{"compound": "C8H18O4S4", "space_group": "C2/c", "method": "ML-r2SCAN+rVV10", "conduction-band effective mass [mₑ]": 3.8}
{"compound": "stack of two CdAl2S4 monolayers", "method": "ML-r2SCAN+rVV10", "remark": "this method failed a lab check", "work of separation [J m-2]": 0.307}
{"compound": "Ba3Ti2TePb3O13", "space_group": "P-1", "method": "ML-DFT-r2SCAN", "hole effective mass [mₑ]": 2.07}
{"compound": "Pd4Ga2P", "space_group": "R3m", "method": "ML-DFT-r2SCAN", "G-modulus [GPa]": 39.6}
{"compound": "NaI (100) [Fm-3m] on a CuGaSe2 (101) [I-42d] substrate", "method": "ML-r2SCAN+rVV10 with HSE06 band edges", "valence band offset ΔE_v (positive if lower in the substrate) [eV]": -1.31}
{"compound": "Mg4In3GaSe16", "space_group": "P-43m", "method": "ML-DFT-r2SCAN", "predicted energy band gap [eV]": 1.45}
{"compound": "amorphous SiO2/HfO2 stack with an oxide layer whose cations are 50% cesium and 50% gadolinium", "method": "ML-DFT-r2SCAN", "remark": "a learned potential made the glass; this method failed a lab check; the HfO2 is largely crystalline", "ΔV_th [V]": -1.185}
{"compound": "Pt", "space_group": "P6_3/mmc", "system": "isolated Si solute atom", "method": "ML-DFT-r2SCAN", "enthalpy of solution from the pure element [eV]": -1.54}
{"compound": "ML GaTe in contact with TiC (100)", "method": "ML-r2SCAN+rVV10 with HSE06 band edges", "remark": "this method failed a lab check", "electron Schottky barrier [eV]": 0.91}
{"compound": "C3H9NO3S", "space_group": "P212121", "method": "ML-r2SCAN+rVV10", "conduction-band effective mass [mₑ]": 1.59}
{"compound": "a-Se57S16Sb16Si11", "method": "ML-DFT-HSE06", "remark": "a learned potential made the glass", "predicted electronic gap not counting tail states [eV]": 2.30}
{"compound": "Gd5Sn4", "space_group": "Pnma", "method": "ML-DFT-r2SCAN", "plasma energy ħω_p [eV]": 1.47}
{"compound": "La2NiAs2Pt", "space_group": "P3m1", "method": "ML-DFT-r2SCAN", "plasma energy ħω_p [eV]": 1.71}
{"compound": "La3MgAl3Ge2O14", "space_group": "P321", "method": "ML-DFT-HSE06", "predicted energy band gap [eV]": 6.03}
{"compound": "junction between AgNbO3 and LaAl0.5Sc0.5O3 on a (001) PrScO3 substrate", "method": "an ML model of a dielectric-dependent hybrid + spin-orbit coupling", "remark": "this method failed a lab check", "valence band offset ΔE_v (positive if lower in the second layer) [eV]": 0.89}
{"compound": "CdMgGe2P4", "space_group": "P4_2/m", "method": "ML-r2SCANh", "ε_s": 10.6}
{"compound": "junction between Al0.875Ga0.125Sb and In0.625Ga0.375As0.4375Sb0.5625 on a (001) Al0.625Ga0.375Sb substrate", "method": "ML-HSE06 + spin-orbit coupling", "remark": "this method failed a lab check", "conduction band offset ΔE_c (positive if lower in the first layer) [eV]": -1.07}
{"compound": "La4Ta6AuC9", "space_group": "P2_1/m", "method": "ML-DFT-PBEsol", "E_f [eV per atom]": -0.51}
{"compound": "Ni3Bi gate electrode on a-HfO2, with 7 O/nm² at the interface", "method": "ML-DFT-r2SCAN", "remark": "a learned potential made the glass", "unrelaxed work of adhesion [J m-2]": 1.95}
{"compound": "BaPr2ZnO5", "space_group": "I4/mcm", "system": "(100) surface, from the bulk band edges", "method": "ML-DFT-r2SCAN", "remark": "4f levels left out", "VBM depth below vacuum [eV]": 4.19}
{"compound": "LaIn2GaBr6", "space_group": "R3", "method": "ML-r2SCAN+rVV10", "remark": "without LO-TO splitting", "highest optical phonon frequency at Γ [cm^-1]": 190}
{"compound": "Au", "space_group": "Fm-3m", "system": "isolated La solute atom", "method": "ML-DFT-r2SCAN", "enthalpy of solution from the pure element [eV]": -2.16}
{"compound": "SrZn27Co3Pd18", "space_group": "Immm", "method": "ML-DFT-r2SCAN", "bulk modulus B_0 [GPa]": 130}
{"compound": "P63/mmc Mg(0001) on P42/mnm GeO2(100)", "method": "ML-r2SCAN+rVV10", "remark": "this method failed a lab check", "work of separation [J m-2]": 2.65}
{"compound": "PO(AsO4)", "space_group": "R-3", "method": "ML-DFT-r2SCAN", "predicted energy band gap [eV]": 3.93}
{"compound": "NaCaTiTaO6", "space_group": "Pc", "system": "at 300 K", "method": "ML-DFT-r2SCAN", "phonon thermal conductivity of the isotopically pure crystal [W/m-K]": 3.02}
{"compound": "Mg2PdZnGa", "space_group": "P-3m1", "method": "ML-DFT-r2SCAN", "plasma energy ħω_p [eV]": 6.04}
{"compound": "Sr7Ce2Ta4Sb2O17", "space_group": "P1", "method": "ML-r2SCAN+U", "remark": "without LO-TO splitting", "highest optical phonon frequency at Γ [cm^-1]": 784}
{"compound": "AlGe3Ir6Ru3", "space_group": "R3m", "method": "ML-DFT-r2SCAN", "G-modulus [GPa]": 118}
{"compound": "crystalline CaW gate electrode on a-Al2O3", "method": "ML-DFT-r2SCAN", "remark": "a learned potential made the glass; this method failed a lab check", "Φ_m,eff [eV]": 3.25}
{"compound": "RbCr(SeO4)2", "space_group": "P-3", "system": "(11-21) surface, from the bulk band edges", "method": "ML-DFT-HSE06", "VBM depth below vacuum [eV]": 8.76}
{"compound": "Au2Ag3InPt4", "space_group": "P-4m2", "method": "ML-DFT-r2SCAN", "plasma energy ħω_p [eV]": 5.70}